Estimated by a model fitted to DFT

With ML-estimated r²SCAN+rVV10, we obtain for CoSi(110)/PtSn(10-11) a work of separation of 2.61 J/m².
With ML-estimated r²SCAN+rVV10, we obtain for Ta2N(0001)/Ta2Si(112) a work of separation of 5.34 J/m².
Calculations on Pm-3m PrB6(111) on Pbam Ca2SnO4(010) with ML-estimated r²SCAN+rVV10 (remark: this method failed a lab check: work of separation) yield a work of separation of 1.71 J/m².
Calculations on a film of Fe(110) on TaSi2(10−11) with ML-estimated r²SCAN+rVV10 (remark: this method has passed no lab check, and failed one on pairs that react) yield a work of separation of 4.11 J/m².
With ML-estimated r²SCAN+rVV10, we obtain for V2C(010)/TiO2(100) [P42/mnm] (remark: this method failed a lab check: work of separation) a work of separation of 2.7 J/m².
Calculations on Ti2AlC(0001)/CoGa(110) with ML-estimated r²SCAN+rVV10 yield a work of separation of 4.48 J/m².
With ML-estimated r²SCAN+rVV10, we obtain for ZrTe(10-11)/ZnSiO3(100) (remark: this method failed a lab check: work of separation) a work of separation of 1.84 J/m².
With ML-estimated r²SCAN+rVV10, we obtain for Os(0001)/Sr3V2O8(0001) (remark: this method failed a lab check: work of separation) a work of separation of 0.92 J/m².
With ML-estimated r²SCAN+rVV10, we obtain for Pt(111)/MgSiAs2(001) (remark: this method failed a lab check: work of separation) a work of separation of 3.07 J/m².
With ML-estimated r²SCAN+rVV10, we obtain for Fm-3m Co2MnGa(111) on Fm-3m Au(111) a work of separation of 3.22 J/m².
Calculations on Lu(0001)/Rb2TeCl6(111) with ML-estimated r²SCAN+rVV10 (remark: this method failed a lab check: work of separation) yield a work of separation of 2.97 J/m².
Calculations on Ti8C5(01-12)/Ag3Sn(001) with ML-estimated r²SCAN+rVV10 yield a work of separation of 2.26 J/m².
Calculations on Pt2Si(112)/Ag(110) with ML-estimated r²SCAN+rVV10 yield a work of separation of 2.52 J/m².
Calculations on TaIr3(100)/hexagonal Co(10-11) with ML-estimated r²SCAN+rVV10 yield a work of separation of 5.16 J/m².
With ML-estimated r²SCAN+rVV10, we obtain for NbIr(100)/ZrRu(110) a work of separation of 4.77 J/m².
With ML-estimated r²SCAN+rVV10, we obtain for a film of Ce(111) on LaInO3(001) (remark: this method failed a lab check: a work of adhesion's change between two substrates) a work of separation of 3.29 J/m².